tetragonal Ta6Ga13Te16Au5Se12 (P-4m2, no. 115) by ML-HSE06 → predicted electronic band gap 0.7 eV
Cu2ZnSnSe2As2 (Pmn21) by ML-HSE06 with spin-orbit coupling → predicted electronic band gap 0.0 eV
Ge2WSi (P6/mmm) by ML-HSE06 → predicted electronic band gap 0.0 eV
cubic NiRhCuSi (F-43m, no. 216) by ML-HSE06 → predicted electronic band gap 0.0 eV
YTi3N5 (Cmcm) by ML-HSE06 → predicted electronic band gap 0.2 eV
Ba3Sb2MgO9 (P63/mmc) by ML-HSE06 → predicted electronic band gap 4.8 eV
In(TeO3)Cl (P21/c) by ML-HSE06 → predicted electronic band gap 4.6 eV
monoclinic La2AlTe2Cl5 (C2/m, no. 12) by ML-HSE06 → predicted electronic band gap 2.8 eV